Properties predicted by machine learning for known or invented materials (not calculations)

With ML-r²SCAN, we obtain for La8AgP3S4 [Cmmm] an estimated electronic band gap of 0.00 eV.
Calculations on an AuIn2/β-Ga2O3(100) Schottky junction with ML-r²SCAN yield an energy per unit interface area of 1.08 J/m2.
With ML-r²SCAN, we obtain for HfSn4 [P3121] a B_0 of 67 GPa.
With an ML model of a learned potential, we obtain for glassy Ge22Se67Si11 a density of 3.61 g/cm3.
Calculations on Ba5Pt2Se9 [P321] with ML-r²SCAN (remark: without LO-TO splitting) yield a highest-frequency Γ mode without LO–TO splitting of 223 cm⁻¹.
With ML-r2SCAN on a learned potential's paths, we obtain for barium hopping between interstitial positions in Ba3SiO [Imma] (ion charge: 2, path: the easiest) a migration energy of 0.06 eV.
Calculations on Mg5Zn3Ga3Ag [Immm] with ML-r²SCAN yield an ω_p of 6.17 eV.
With ML-r²SCAN, we obtain for Sr3CuNb2O9 [C2/m] a m_h* of 1.84 m0.